compound & symmetry & case & functional & remark & result \\
\hline
Cs$_{5}$Te$_{2}$P$_{4}$IO$_{12}$ & Pm & - & ML-r2SCAN+rVV10 & - & heat of formation -2.11 eV/atom \\
V$_{3}$MgO$_{7}$ & C2 & - & ML-r2SCAN+U & - & heat of formation -2.54 eV/atom \\
Mn$_{2}$BiBaO$_{5}$ & Cm & neutral vacant Mn site, Mn-rich conditions & ML-r2SCAN+U & - & ΔE$_{f}$ 3.20 eV \\
TlHf$_{2}$H(10$\bar{1}$2) slab & P6$_{3}$/mmc & - & ML-r²SCAN & - & γ$_{surf}$ 1.49 J m-2 \\
MgAs$_{2}$B & R$\bar{3}$m & - & ML-r²SCAN & - & plasma frequency ω$_{p}$ 4.88 eV \\
MgPt3O6 & Cmmm & Mg vacancy & ML-r2SCAN with HSE06 band edges & further charges may be stable & (-/0) thermodynamic transition level above the valence band edge 0.02 eV \\
amorphous Al$_{0.8}$Ta$_{0.2}$O$_{1.7}$ gate dielectric on monolayer MoS$_{2}$ & - & - & ML-r2SCAN with hybrid band edges & a learned potential made the glass; this method failed a lab check & electron tunneling barrier 2.03 eV \\
In$_{2}$GeTe(110) slab & I$\bar{4}$2d & from the bulk band edges & ML-r2SCAN+rVV10 & - & ionisation energy 4.84 eV \\